Estimated by a model fitted to DFT

Crystal & Theory & Remark & Result \\
\hline
film of cubic YIr2(110) on cubic magnesium scandium sulfide (110) & ML-predicted r²SCAN+rVV10 & this method failed a lab check: work of separation & work of interfacial separation 2.18 J/m2 \\
film of hexagonal chromium antimonide (10-10) on tetragonal cadmium germanium arsenide (110) & ML-predicted r²SCAN+rVV10 & this method failed a lab check: work of separation & work of interfacial separation 1.32 J/m2 \\
film of hexagonal yttrium disilicide (10-10) on tetragonal potassium tetrafluoroaluminate (001) & ML-predicted r²SCAN+rVV10 & this method failed a lab check: work of separation & work of interfacial separation 0.14 J/m2 \\
film of cubic NiMnSb(110) on tetragonal copper indium diselenide (101) & ML-predicted r²SCAN+rVV10 & this method failed a lab check: work of separation & work of interfacial separation 1.28 J/m2 \\
I-42m Zr3GeO8(101) on Pbam Bi2Al4O9(010) & ML-predicted r²SCAN+rVV10 & - & work of interfacial separation 1.09 J/m2 \\
P4/nmm PbBrF(001) on P3121 Te(10-10) & ML-predicted r²SCAN+rVV10 & - & work of interfacial separation 0.2 J/m2 \\
Cmcm YGe3(010) on P-3m1 CaI2(0001) & ML-predicted r²SCAN+rVV10 & this method failed a lab check: work of separation & work of interfacial separation 0.47 J/m2 \\
yttrium(0001)–iridium monosilicide (011) (MnP structure) interface & ML-predicted r²SCAN+rVV10 & this method has passed no lab check, and failed one on pairs that react & work of separation (WoS) 3.89 J/m2 \\
film of hexagonal dysprosium(10-10) on hexagonal Ta2AlC(0001) & ML-predicted r²SCAN+rVV10 & - & work of interfacial separation 3.3 J/m2 \\
film of orthorhombic titanium monosilicide (210) on cubic TiRu(100) & ML-predicted r²SCAN+rVV10 & - & work of interfacial separation 4.05 J/m2 \\
R-3m RbHoO2(0001) on I4/mmm Bi2O2Se(101) & ML-predicted r²SCAN+rVV10 & - & work of interfacial separation 0.41 J/m2 \\
Pm-3n V3Sn(111) on R3m Sb2TeSe2(0001) & ML-predicted r²SCAN+rVV10 & this method failed a lab check: work of separation & work of interfacial separation 2.39 J/m2 \\
Pm-3m TiRe(100) on C2/m CuAl(11-2) & ML-predicted r²SCAN+rVV10 & - & work of interfacial separation 4.28 J/m2 \\
film of hexagonal NdGa2(10-11) on tetragonal lead titanate (100) & ML-predicted r²SCAN+rVV10 & this method failed a lab check: work of separation & work of interfacial separation 2.1 J/m2 \\
film of rhombohedral PdCoO2(01-12) on cubic CoGa(110) & ML-predicted r²SCAN+rVV10 & - & work of interfacial separation 2.29 J/m2 \\
film of cubic ScNi2(111) on rhombohedral RbPrSe2(10-11) & ML-predicted r²SCAN+rVV10 & this method failed a lab check: work of separation & work of interfacial separation 1.12 J/m2 \\
film of monoclinic Ni3Sn4(001) on trigonal CaCd2As2(0001) & ML-predicted r²SCAN+rVV10 & this method failed a lab check: work of separation & work of interfacial separation 1 J/m2 \\
Pm-3m CoAl(110) on R-3m BaTiF6(11-20) & ML-predicted r²SCAN+rVV10 & this method failed a lab check: work of separation & work of interfacial separation 0.52 J/m2 \\
R-3m PtTe(0001) on P-3m1 CaI2(0001) & ML-predicted r²SCAN+rVV10 & this method failed a lab check: work of separation & work of interfacial separation 0.22 J/m2 \\
Pm-3m ThTe(111) on C2/m Lu2Si2O7(110) & ML-predicted r²SCAN+rVV10 & this method failed a lab check: work of separation & work of interfacial separation 1.5 J/m2 \\
film of orthorhombic CaTi2O4(021) on monoclinic magnesium metagermanate (110) & ML-predicted r²SCAN+rVV10 & this method failed a lab check: work of separation & work of interfacial separation 1.95 J/m2 \\
film of tetragonal terbium oxytelluride (103) on rhombohedral bismuth telluride (0001) & ML-predicted r²SCAN+rVV10 & - & work of interfacial separation 0.38 J/m2 \\
film of hexagonal NbAu2(11-20) on orthorhombic Cu3Al(021) & ML-predicted r²SCAN+rVV10 & - & work of interfacial separation 3.36 J/m2 \\
film of tetragonal Nb4N5(100) on cubic LaPb3(100) & ML-predicted r²SCAN+rVV10 & - & work of interfacial separation 1.8 J/m2 \\
film of tetragonal silver indium sulfide (110) on tetragonal AlGaAs2(100) [zincblende (110)] & ML-predicted r²SCAN+rVV10 & - & work of interfacial separation 1.65 J/m2 \\
film of orthorhombic Ba2ZnBi2(110) on rhombohedral CuRhO2(10-14) & ML-predicted r²SCAN+rVV10 & - & work of interfacial separation 1.85 J/m2 \\
P213 CoSi(100) on R-3m Sb(0001) & ML-predicted r²SCAN+rVV10 & - & work of interfacial separation 1.19 J/m2 \\
film of tetragonal diplatinum silicide (100) on cubic dititanium carbide (100) & ML-predicted r²SCAN+rVV10 & - & work of interfacial separation 3.38 J/m2 \\
film of orthorhombic LiC(101) on trigonal lanthanum oxyselenide (01-11) & ML-predicted r²SCAN+rVV10 & - & work of interfacial separation 0.93 J/m2 \\
film of cubic aluminum arsenide (110) on cubic zinc gallate (110) & ML-predicted r²SCAN+rVV10 & - & work of interfacial separation 1.76 J/m2 \\
Fm-3m ThGe(100) on Pnma YF3(010) & ML-predicted r²SCAN+rVV10 & this method failed a lab check: work of separation & work of interfacial separation 0.67 J/m2 \\
I4/mcm AgAuF4(110) on I-42d CuAlSe2(110) & ML-predicted r²SCAN+rVV10 & - & work of interfacial separation 1.32 J/m2 \\